Properties predicted by machine learning for real and hypothetical materials (not simulated directly)

ML-r2SCAN+rVV10 gives a film of orthorhombic CsS (101) on zinc-blende BeTe (110) (remark: this method failed a lab check) a work of separation of 0.2 J/m².

ML-r2SCAN gives a stack with a mixed oxide of phosphorus (75%) and neodymium (25%) between amorphous SiO2 and amorphous HfO2 (remark: a learned potential made the glass; this method failed a lab check; the HfO2 is largely crystalline) a threshold shift of -0.49 V.

ML-r2SCAN gives the (010) surface of Ca2 Ge3 Se9 Sr1 (space group P-1) (from the bulk band edges) an ionization potential of 5.7 eV.

ML-r2SCAN+rVV10 predicts that GaAlGeSnAs2 (space group P63mc) has a predicted band gap of 0.6 eV.

ML-HSE06 gives C14H14F2Sb2NiO10S2 (space group P-1) a predicted band gap of 3.8 eV.

ML-r2SCAN predicts that the (110) surface of Nd1 O8 Rb1 W2 (space group C2/m) (from the bulk band edges) (remark: 4f levels left out) has an ionization potential of 6.3 eV.

an ML model of a dielectric-dependent hybrid+SOC gives Ba0.5Pb0.5Ti0.5Ge0.5O3/LaScO3 on BaSn0.5Ge0.5O3(001) (remark: this method failed a lab check) a hole barrier from the first layer into the second of 0.6 eV.

ML-r2SCAN predicts that Na3 O4 Rh1 (space group P2/c) (T = 300 K) has an isotopically pure lattice thermal conductivity of 4 W/(m K).

ML-r2SCAN+rVV10 predicts that Br6 Cs2 Pd1 (space group Fm-3m) has an electron effective mass of 0.5 m_e.

ML-r2SCAN predicts that the (110) surface of MgRh4ZnGa2 (space group P4/mmm) has a work function of 4.5 eV.

ML-r2SCAN+rVV10 with HSE06 band edges gives PbFCl-type NdSF (001)/trigonal La2O2Se (01-11) (remark: 4f levels left out) a valence offset (film less substrate) of -0.5 eV.

ML-r2SCAN+rVV10 with HSE06 band edges predicts that Cmcm LaRh(010) on P-3m1 Tm2O2S(0001) (remark: this method failed a lab check; 4f levels left out) has an electron barrier of 1.0 eV.

ML-r2SCAN gives the (131) surface of C3 Fe1 Nb2 Ni1 (space group Cmcm) a surface energy of 1.8 J/m2.

ML-r2SCAN+U gives Ga1 Nb1 O3 (space group R-3) a bulk modulus of 36 GPa.

ML-r2SCAN predicts that Al1 O5 Sc1 Sr2 (space group Ima2) has an electronic permittivity of 3.5.

ML-r2SCAN+rVV10 predicts that amorphous Zr67Al33 oxynitride with 38% N (remark: a learned potential made the glass) has a density of 4.9 g/cm³.